Estimated by a model fitted to DFT

Formula  Method  Remark  Result
tetragonal InGaAs2(100) [zincblende (110)]/rhombohedral CdCN2(01-12)  surrogate r²SCAN+rVV10  -  work per unit area to separate the interface into two free surfaces 0.46 J m⁻²
P21/c As2S3(010) on I-42d AgInS2(110)  surrogate r²SCAN+rVV10  -  work per unit area to separate the interface into two free surfaces 0.33 J m⁻²
Ni(111) on Ta-ended Ta2B(001) (CuAl2 structure)  surrogate r²SCAN+rVV10  this method has passed no lab check, and failed one on pairs that react  reversible work per unit area to separate the interface into two free surfaces 5.11 J m⁻²
NaCl-type NdTe(100)/tetragonal Ba2Nb5O9(001)  surrogate r²SCAN+rVV10  -  work per unit area to separate the interface into two free surfaces 1.23 J m⁻²
cubic Laves phase NdPt2(111)/tetragonal Mo5Si3(110)  surrogate r²SCAN+rVV10  -  work per unit area to separate the interface into two free surfaces 3.52 J m⁻²
trigonal Ag2F(10-10)/cubic PbS(110)  surrogate r²SCAN+rVV10  this method failed a lab check: work of separation  work per unit area to separate the interface into two free surfaces 0.91 J m⁻²
R-3m Sb(01-15) on P63/mmc C(0001)  surrogate r²SCAN+rVV10  -  work per unit area to separate the interface into two free surfaces 0.23 J m⁻²
Pm-3m ZrRh3(110) on Pnma Sb2Se3(100)  surrogate r²SCAN+rVV10  this method failed a lab check: work of separation  work per unit area to separate the interface into two free surfaces 2.36 J m⁻²